Approximate values: calculated results with some random noise added.

If approximate hybrid DFT (HSE06) is used for Ta on Hf's site next to Y on Zr's site in HfZrO4 (Pc, an ordered alloy) (remark: some electrons of Ta_Hf–Y_Zr(-3) may be the host's own), the resulting metastable transition level above valence band (-2/-3) is 4.9 eV.
The approximate DFT (r2SCAN) number for the transition level above valence band (0/-1) of a Sn–Ga defect pair (Sn_Si–Ga_Si) in low quartz (SiO2) is about 0.79 eV.
Next is Ca on Y's site next to Ge on Y's site in cubic Y2O3 (Ia-3), where approximate hybrid DFT (HSE06) puts the transition level above valence band (0/-2) at 4.03 eV.
Within the approximate DFT (r2SCAN) approximation, the lowest energy found relative to the nearest pair (charge 0, 3.22 Å apart) for a N–Hf defect pair (N_O–Hf_Al) in corundum (Al2O3) takes the value 0.43 eV.
Applied to a Sn–N defect pair (Sn_Ga–N_O) in InGaZnO4 (P2/m, #10, ordered arrangement of the alloy atoms) (remark: the host may rearrange around N_O–Sn_Ga(+3); N_O(+5) may not be converged), approximate hybrid DFT (HSE06) gives the binding energy (positive if they attract) (Fermi level at the valence band's top) as about -3.51 eV.
With approximate hybrid DFT (HSE06), the binding energy (positive if they attract) (Fermi level at mid-gap) for an Y–Ta defect pair (Y_Zr–Ta_Hf) in ordered Hf0.5Zr0.5O2 (Pc, #7, ordered arrangement of the alloy atoms) is about 0.00 eV.
For reference, the approximate r2SCAN+rVV10 with HSE06 band edges electron barrier from the lower sheet into the upper for SbI3 on MoSi2N4 is about -0.56 eV.
The entry for B on Ge's site next to P on Si's site in zinc-blende SiGe (F-43m, an ordered alloy) (remark: P_Si(+1) can rearrange into a lower defect) records the approximate hybrid DFT (HSE06) binding energy (positive if they attract) (between neutral defects) as 1.43 eV.
For a N–N defect pair (N_C–N_C) in 4H-SiC (remark: N_C–N_C(+1) may not be converged), the transition level below conduction band (+1/0) at the approximate hybrid DFT (HSE06) level of theory is about 0.3 eV.
Density functional theory with approximate hybrid DFT (HSE06) puts the migration barrier (in all three dimensions) for In_i diffusion in bixbyite Sc2O3 (Ia-3, #206, 3+ charge state) at about 0.82 eV.
For the binding energy (positive if they attract) (between neutral defects) for Ge on Si's site next to interstitial H in alpha-quartz SiO2 (P3221), the approximate hybrid DFT (HSE06) value is 0.3 eV.
At the approximate DFT (r2SCAN) level, the segregation energy (from the interior of Si0.5Ge0.5) for P substituting for Ge or Si at the interface between Si0.5Ge0.5 and the Ge(001) substrate (1.55×10¹⁴ cm⁻²) (remark: the alloy is an ordered stand-in) is about 0.1 eV.
As for the amorphous Ti0.50(Si,Ge)0.50 contact to Si0.5Ge0.5 with Ge replaced by B at film site 3 (neighbouring atoms 5 Ti, 1 Ge and 1 Si, sample 13), the segregation energy from the bulk with approximate HSE06 (VASP, unrelaxed, k points: 2) comes out at about -0.61 eV.
For the hole barrier from the first layer into the second for the Si0.53125Ge0.4375Sn0.03125/Ge1−xSnx (x = 0.03125) heterojunction, pseudomorphic on Ge(001), the approximate HSE06 with spin–orbit coupling value is -0.3 eV.
The metastable transition level below conduction band (-1/-2) for a vacancy–W defect pair (V_Zr–W_Hf) in ordered Hf0.5Zr0.5O2 (Pc, #7, ordered arrangement of the alloy atoms) (remark: a level of W_Hf–v_Zr may be missing), according to approximate hybrid DFT (HSE06), is about 4.34 eV.
In approximate DFT (r2SCAN), the transition level above valence band (+4/+3) associated with N on O's site next to N on O's site in monoclinic HfO2 (P21/c) is 1.2 eV.
In approximate hybrid DFT (HSE06), the conduction band offset (In0.5Al0.5As less In0.5Ga0.5As) associated with the In0.5Al0.5As/In0.5Ga0.5As(001) heterojunction is about 0.67 eV.
